Output of a DFT surrogate for real and hypothetical materials.

With ML-DFT-r2SCAN, we obtain for SrTiIn13Ni17 in P-1 an imaginary part of the dielectric constant at a wavelength of 633 nm of 16.2. Calculations on LiKSbCl6 in P-31c with ML-r²SCAN+rVV10 yield an effective hole mass parallel to the ab plane of 16.3 m_e. With ML-r²SCAN+rVV10, we obtain for ordered MgTe0.75S0.25 in Pmn21 a VB1–VB2 splitting of 0.002 eV. With ML-r²SCAN+rVV10, we obtain for InSrBaGeN in P21/m a mean phonon frequency of 159 1/cm. With ML-DFT-r2SCAN, we obtain for Ra3CaPdO6 in R-3c a vibrational free energy F_vib at T = 50 K of 47.9 meV/atom. With ML-DFT-r2SCAN, we obtain for Ba2AuAs in R-3m a r2SCAN band gap before spin-orbit correction of 0.97 eV. With ML-DFT-r2SCAN, we obtain for BiMgO5As in P21/c an estimated min. direct gap (incl. SOC) of 3.82 eV. With ML-DFT-r2SCAN, we obtain for Pd3Sc2As in R-3m an interband ε2 at 0.5 eV of 50. With ML-r²SCAN+rVV10, we obtain for an Os (0001) coating on Ta2Si (112) (remark: this method failed a lab check) a Young's contact angle of 67 deg. Calculations on Co6Al5Si in Cmmm with ML-DFT-r2SCAN yield a vibrational free energy F_vib at T = 50 K of 52.3 meV/atom. Calculations on V4NiSi3 in I4/mcm with ML-DFT-r2SCAN yield a plasma frequency along the direction where it is lowest of 1.44 eV. With ML-DFT-r2SCAN, we obtain for BiLiF4 in C2/c a density-of-states mass md* for holes of 4.9 m_e. Calculations on Li4Ce2SnTe3S4 in Pnma with ML-DFT-r2SCAN yield an absolute infrared intensity of the most intense band of 1163 km/mol. Calculations on ScSi2 in Pnma with ML-DFT-r2SCAN yield a reflectance at the dip of 50.5 %. Calculations on ZnPtGe in P42/nmc with ML-DFT-r2SCAN yield an optical absorption per unit volume of a small spherical particle in water between 400 and 700 nm of 22.2 μm²/μm³. With ML-DFT-HSE06, we obtain for PdBi3Ag4Li7Br24 in P-1 an estimated direct gap Eg^dir of 1.21 eV.